Provenance: each value below was estimated by a machine-learned model emulating the named method, and none was calculated or measured. Some random noise has been added.

In the surrogate r2SCAN+rVV10 description of Ga(010) on WSi2(101) (molybdenum disilicide structure) with 8.6 Cl atoms per square nanometre where the two meet (remark: this method has passed no lab check, and failed one on pairs that react), the work of separation is 0.7 J/m2.
Using surrogate r2SCAN+rVV10, we find that the relaxed work of separation (cost per unit area of detaching the film, with the impurity on the more favourable face) for the interface between W(110) and SrO-ended cubic perovskite-type SrTiO3(001) containing Mn at 11.5 atoms per nm² (remark: this method failed a lab check: a work of adhesion's change between two substrates) is about 1.8 J/m2.
The entry for a film of Au(001) on MoO2(010) (tugarinovite structure) with 9.9 atoms of Mg per square nanometre at the interface (remark: this method has passed no lab check, and failed one on pairs that react) records the surrogate r2SCAN+rVV10 work of separation after relaxation as 2.3 J/m2.
Estimated relaxed work of separation for a layer of Al3Sc(111) on a substrate of TiSi2(001) (C49 structure) with 11.9 C atoms per square nanometre sandwiched between them (remark: this method has passed no lab check, and failed one on pairs that react) (surrogate r2SCAN+rVV10): about 2.28 J/m².
For the film-substrate work of separation (including relaxation, with the impurity remaining on the surface where it is more stable) for Na(110) on litharge-type SnO(001) with a sheet density of 1.0e15 Mn atoms per cm² trapped beneath the film (remark: not checked against measurements), the surrogate r2SCAN value is 0.6 J/m².
Our surrogate r2SCAN+rVV10 estimate of the relaxed work of adhesion for an overlayer of Pb(001) on Ta-ended TaB2(0001) (aluminium diboride structure) with 4.0e14 atoms/cm² of S at the buried interface (remark: this method has passed no lab check, and failed one on pairs that react) is 1.26 J/m².
For the relaxed work of separation of an interface holding an amount of H equivalent to 0.14 ML between Mg(0001) and B-ended aluminium diboride-type MgB2(0001) (remark: not checked against measurements), surrogate r2SCAN yields 3.45 J/m².
Result for Ca(111) on rock salt-type TiN(110) with B at a dose of 3.0e14 cm^-2 where the two meet (remark: this method has passed no lab check, and failed one on pairs that react), surrogate r2SCAN+rVV10 level, relaxed interfacial work of separation: 2.4 J/m².
Entry for Pt(111) on Li2SiO3(100) (lithium metasilicate structure) with 1.0e15 atoms/cm² of S where the two meet (remark: not checked against measurements): surrogate r2SCAN relaxed work of separation (cost per unit area of detaching the film, with the impurity on the more favourable face) = about 0.2 J/m².
